Estimated by a model fitted to DFT

[surrogate r2SCAN+rVV10] Ti2GaN (0001) grown on Sm (0001): work per unit area to separate the interface into two free surfaces = 3.11 J/m²
[surrogate r2SCAN+rVV10] Er (0001) grown on TiIr3 (111): work per unit area to separate the interface into two free surfaces = 4.36 J/m²
[surrogate r2SCAN+rVV10] Fm-3m CoSi2(110) on P4/nmm LaSF(001) (remark: this method failed a lab check: work of separation): work per unit area to separate the interface into two free surfaces = 1.09 J/m²
[surrogate r2SCAN+rVV10] YAlO3 (010) (orthorhombic perovskite type)–NiAl (110) interface (remark: this method failed a lab check: a work of adhesion's change between two substrates): reversible work per unit area to separate the interface into two free surfaces = 2.04 J/m²
[surrogate r2SCAN+rVV10] LaGa2 (0001) grown on MoP (10-10): work per unit area to separate the interface into two free surfaces = 3.16 J/m²
[surrogate r2SCAN+rVV10] C-terminated Ti3AlC (111) (antiperovskite type)–Ag (111) interface (remark: this method has passed no lab check, and failed one on pairs that react): reversible work per unit area to separate the interface into two free surfaces = 2.31 J/m²
[surrogate r2SCAN+rVV10] Sc-terminated ScB2 (0001) (aluminium diboride type)–Pd (001) interface (remark: this method has passed no lab check, and failed one on pairs that react): reversible work per unit area to separate the interface into two free surfaces = 5.24 J/m²
[surrogate r2SCAN+rVV10] PtSi (011) grown on InVO4 (010) (remark: this method failed a lab check: work of separation): work per unit area to separate the interface into two free surfaces = 1.74 J/m²
[surrogate r2SCAN+rVV10] Ag2SeO4 (001) grown on monoclinic HfZrO4 (10-2) [ferroelectric hafnia (210)]: work per unit area to separate the interface into two free surfaces = 1.1 J/m²
[surrogate r2SCAN+rVV10] ZnSe (111)A grown on Ba2PCl (0001): work per unit area to separate the interface into two free surfaces = 0.61 J/m²
[surrogate r2SCAN+rVV10] ZrH2 (101) grown on VB2 (10-11): work per unit area to separate the interface into two free surfaces = 3.01 J/m²
[surrogate r2SCAN+rVV10] Bi2Se3 (0001) grown on SrSb2O6 (11-20): work per unit area to separate the interface into two free surfaces = 0.29 J/m²